Machine-learning estimates, not calculations

With ML-HSE06, we obtain for the 1NN complex of a single Ga atom replacing Si with Mo substituting for Zr in ZrSiO4 [I41/amd] a Fermi-level-dependent binding energy at the valence band's top of 0 eV.

With estimated HSE06, we obtain for a complex of a Pd_Si substitution and a Co atom at an interstitial site in silicon (remark: shallow levels aren't counted) a ε(0/-1) above the valence band maximum of 0.89 eV.

Calculations on substitutional Sc on the Al site adjacent to Mn at a site normally held by Al in wurtzite AlN [P63mc] with surrogate HSE06 yield a binding energy (positive if they attract) (Mn_Al(+2) + Sc_Al(0) → Mn_Al–Sc_Al(+2)) of 0.04 eV.

Calculations on a complex of the oxygen vacancy and an extra, interstitial chromium atom in β-Ga2O3 with ML-HSE06 yield a binding energy (positive if they attract) (v_O(0) + Cr_i(+1) → v_O–Cr_i(+1)) of 0.59 eV.